Machine-learning estimates, not calculations

ML-estimated r2SCAN+rVV10 predicts that NbPd$_{3}$(001) [I4/mmm] deposited on BaO(100) [Fm$\bar{3}$m] (remark: this method failed a lab check: work of separation) has a work of separation of 2.36 J/m².

ML-estimated r2SCAN+rVV10 predicts that Mo$_{2}$C(010) [Pbcn] deposited on CaO(100) [Fm$\bar{3}$m] (remark: this method failed a lab check: work of separation) has a work of separation of 1.26 J/m².

ML-estimated r2SCAN+rVV10 predicts that Pt$_{2}$Si(101) [I4/mmm] deposited on BaNbO$_{3}$(110) [Pm$\bar{3}$m] has a work of separation of 1.5 J/m².

ML-estimated r2SCAN+rVV10 predicts that an AgMg(110) coating on Al-ended 211 MAX-structured Nb$_{2}$AlC(0001) (remark: this method has passed no lab check, and failed one on pairs that react) has a work of separation of 2.45 J/m².

ML-estimated r2SCAN+rVV10 predicts that Tm$_{2}$O$_{2}$S(01$\bar{1}$1) [P$\bar{3}$m1] deposited on Rb$_{2}$HgO$_{2}$(001) [I4/mmm] has a work of separation of 0.27 J/m².

ML-estimated r2SCAN+rVV10 predicts that V(100) [Im$\bar{3}$m] deposited on KSnAs(10$\bar{1}$0) [P6$_{3}$mc] (remark: this method failed a lab check: work of separation) has a work of separation of 2.42 J/m².

ML-estimated r2SCAN+rVV10 predicts that YbHg(110) [Pm$\bar{3}$m] deposited on MnPt(110) [P4/mmm] has a work of separation of 2.53 J/m².

ML-estimated r2SCAN+rVV10 predicts that Zr$_{3}$Ge(100) [P4$_{2}$/n] deposited on NbAs(001) [I4$_{1}$md] has a work of separation of 3.79 J/m².

ML-estimated r2SCAN+rVV10 predicts that HoMg(110) [Pm$\bar{3}$m] deposited on TaO$_{2}$(100) [P4$_{2}$/mnm] has a work of separation of 2.39 J/m².

ML-estimated r2SCAN+rVV10 gives FeP$_{2}$(010) [Pnnm] deposited on Cu$_{2}$CdSnTe$_{4}$(101) [I$\bar{4}$2m] a work of separation of 1.15 J/m².

ML-estimated r2SCAN+rVV10 predicts that Ag(100) [Fm$\bar{3}$m] deposited on Ca$_{3}$SnO(110) [Pm$\bar{3}$m] (remark: this method failed a lab check: work of separation) has a work of separation of 1.2 J/m².

ML-estimated r2SCAN+rVV10 predicts that Ir$_{2}$P(100) [Fm$\bar{3}$m] deposited on PtS(101) [P4$_{2}$/mmc] (remark: this method failed a lab check: work of separation) has a work of separation of 2.52 J/m².

ML-estimated r2SCAN+rVV10 predicts that KNdS$_{2}$(10$\bar{1}$4) [R$\bar{3}$m] deposited on InP(100) [F$\bar{4}$3m] has a work of separation of 0.78 J/m².

ML-estimated r2SCAN+rVV10 predicts that PdGa(100) [P2$_{1}$3] deposited on ZrO$_{2}$(100) [Pca2$_{1}$] (remark: this method failed a lab check: work of separation) has a work of separation of 1.12 J/m².

ML-estimated r2SCAN+rVV10 gives As(0001) [R$\bar{3}$m] deposited on K(111) [Im$\bar{3}$m] a work of separation of 0.68 J/m².

ML-estimated r2SCAN+rVV10 gives NdCd(110) [Pm$\bar{3}$m] deposited on WS$_{2}$(0001) [P6$_{3}$/mmc] (remark: this method failed a lab check: work of separation) a work of separation of 0.94 J/m².

ML-estimated r2SCAN+rVV10 gives ErMg(100) [Pm$\bar{3}$m] deposited on LiAlSi(100) [F$\bar{4}$3m] (remark: this method failed a lab check: work of separation) a work of separation of 2.59 J/m².

ML-estimated r2SCAN+rVV10 gives NbAs(101) [I4$_{1}$md] deposited on LaSe(100) [Fm$\bar{3}$m] a work of separation of 2.06 J/m².

ML-estimated r2SCAN+rVV10 gives a Zn(0001) coating on rutile-structured MgF$_{2}$(101) (remark: this method failed a lab check: a work of adhesion's change between two substrates) a work of separation of 0.31 J/m².

ML-estimated r2SCAN+rVV10 predicts that P6/mmm LaCu2(0001) on Fm-3m GdSb(100) has a work of separation of 1.87 J/m².

ML-estimated r2SCAN+rVV10 predicts that CsAgO(110) [I4/m] deposited on YVO$_{4}$(100) [I4$_{1}$/amd] has a work of separation of 0.44 J/m².

ML-estimated r2SCAN+rVV10 gives CoGa(110) [Pm$\bar{3}$m] deposited on ZnAl$_{2}$S$_{4}$(100) [Fd$\bar{3}$m] (remark: this method failed a lab check: work of separation) a work of separation of 0.88 J/m².

ML-estimated r2SCAN+rVV10 predicts that TaNi$_{3}$(100) [Pmmn] deposited on Ag(111) [Fm$\bar{3}$m] has a work of separation of 2.99 J/m².

ML-estimated r2SCAN+rVV10 predicts that Mo(110) [Im$\bar{3}$m] deposited on NaI(100) [Fm$\bar{3}$m] (remark: this method failed a lab check: work of separation) has a work of separation of 0.65 J/m².